Surrogate-model predictions

corundum Al2O3, I_i migration, 1+ charge state | ML-predicted DFT-r2SCAN | migration barrier 1.56 eV
cubic C (space group Fd-3m, no. 227), defect pair of Lu at a substitutional site and S at a substitutional site | ML-DFT-HSE06 | E_bind for Lu_C^0 + S_C^2+ -> (Lu_C–S_C)^2+ (positive = bound) 1.8 eV
cubic Y2O3 (space group Ia-3, no. 206), defect pair of a substitutional Se impurity at the O site and a substitutional Zr impurity at the Y site | surrogate DFT-HSE06 | E_bind for Se_O^2+ + Zr_Y^+ -> (Se_O–Zr_Y)^3+ (positive = bound) -0.18 eV
β-Ga2O3, Ni_i migration, neutral charge state | ML-predicted DFT-r2SCAN | migration barrier 0.36 eV
GaN (gallium nitride), defect pair of a substitutional Ca impurity at the Ga site and a substitutional Ge impurity at the Ga site | ML-predicted DFT-HSE06 | E_bind for Ca_Ga^0 + Ge_Ga^+ -> (Ca_Ga–Ge_Ga)^+ (positive = bound) 0.25 eV
ZnSe (zinc selenide), defect pair of a substitutional P impurity at the Se site and N in an interstitial position | estimated DFT-HSE06 | E_bind for P_Se^- + N_i^0 -> (P_Se–N_i)^- (positive = bound) 0.49 eV
tetragonal SrTiO3 (space group I4/mcm), interstitial Cl next to interstitial Li | ML-predicted DFT-HSE06 | E_bind for Cl_i^+ + Li_i^+ -> (Cl_i–Li_i)^2+ (positive = bound) 0.13 eV
cubic BN, defect pair of Co in an interstitial position and Mn in an interstitial position | surrogate DFT-HSE06 (remark: shallow levels aren't counted) | (+/0) donor level above the valence band 4.26 eV
monoclinic HfO2, defect pair of a substitutional Ti impurity at the Hf site and a substitutional W impurity at the Hf site | surrogate DFT-HSE06 | E_bind for Ti_Hf^0 + W_Hf^+ -> (Ti_Hf–W_Hf)^+ (positive = bound) 0.1 eV
GaP (gallium phosphide), O_i migration, 2- charge state | estimated DFT-r2SCAN | migration barrier 1.9 eV
2H-WS2 (space group P63/mmc), Be on W's site next to interstitial Li | estimated DFT-HSE06 | E_bind for Be_W^- + Li_i^+ -> (Be_W–Li_i)^0 (positive = bound) 0.85 eV
rhombohedral YOF, Be_i migration, 2+ charge state | ML-DFT-r2SCAN | migration barrier 1.11 eV